Calculated results with some random noise added

Formula, System, Functional, Remark, Charge-state transition level (0/+) referenced to the VBM [eV]
wurtzite gallium mononitride, As_N–Ca_Ga pair, approximate hybrid DFT (HSE06), As_N–Ca_Ga can rearrange into a lower defect, 0.77